Surrogate-model predictions

| Crystal | Symmetry | System | Functional | Remark | Result |
|---|---|---|---|---|---|
| wurtzite AlN | P63mc | Sr on Al's site next to Zn on Al's site | estimated HSE06 | shallow levels aren't counted | transition level above valence band (0/-1) 1.14 eV |
| 4H-carborundum | - | Pd_C-C_i complex | ML-estimated HSE06 | - | binding energy (positive if they attract) (Pd_C(-1) + C_i(-1) → Pd_C–C_i(-2)) 1.92 eV |
| bixbyite In2O3 | Ia-3 | vacancy of O next to interstitial Li | ML-HSE06 | - | binding energy (positive if they attract) (Fermi level at the conduction band's bottom) -0.02 eV |
| monoclinic hafnium(IV) oxide | - | Cd_Hf-Sc_Hf complex | ML-HSE06 | shallow levels aren't counted | transition level below conduction band (0/-1) 4.83 eV |
| zinc-blende gallium(III) antimonide | - | Hf_Ga-Hf_Ga complex | ML-predicted HSE06 | - | binding energy (positive if they attract) (Fermi level at the valence band's top) -0.18 eV |
| molybdenite (moly disulfide) | P6_3/mmc | As_Mo-Ta_Mo complex | ML-estimated HSE06 | - | binding energy (positive if they attract) (Fermi level at the conduction band's bottom) -0.4 eV |
| monoclinic zirconium(IV) oxide | P2_1/c | C_Zr-Mn_i complex | estimated HSE06 | shallow levels aren't counted | transition level above valence band (+2/+1) 2.52 eV |
| cuprite red copper oxide | - | interstitial Br diffusion, 1+ charge state | ML-HSE06 | - | migration barrier 0.46 eV |
| zircon-type hafnium(IV) silicate | - | B_Si-Cl_i complex | ML-predicted HSE06 | - | binding energy (positive if they attract) (B_Si(+1) + Cl_i(+1) → B_Si–Cl_i(+2)) 1.66 eV |
| β-Si3N4 | P63/m | Na on Si's site next to O on N's site | estimated HSE06 | - | binding energy (positive if they attract) (Na_Si(-1) + O_N(+1) → Na_Si–O_N(0)) 2.43 eV |
| ZnS | F-43m | Ti migration by the interstitial mechanism, zinc-blende, charge 0 | ML-predicted r2SCAN | - | migration barrier 1.26 eV |
| tetragonal germanium(IV) oxide | - | Be_Ge-V_O complex | ML-HSE06 | - | binding energy (positive if they attract) (between neutral defects) 5.75 eV |
| zinc-blende indium monophosphide | - | F_P-N_i complex | ML-predicted HSE06 | - | binding energy (positive if they attract) (F_P(+1) + N_i(-1) → F_P–N_i(0)) 1.81 eV |
| zinc-blende SiGe | F-43m | B on Ge's site next to Sc on Ge's site, an ordered alloy | ML-estimated HSE06 | - | binding energy (positive if they attract) (Fermi level at the valence band's top) -0.15 eV |
| 2H-WSe2 | P63/mmc | interstitial H next to interstitial vanadium (V, which isn't a vacancy) | estimated HSE06 | - | binding energy (positive if they attract) (H_i(0) + vanadium_i(0) → H_i–vanadium_i(0)) 0.93 eV |
| 2H-tungsten(IV) sulfide | - | Ga_W-Mo_W complex | ML-predicted HSE06 | - | binding energy (positive if they attract) (Ga_W(-3) + Mo_W(0) → Ga_W–Mo_W(-3)) -0.22 eV |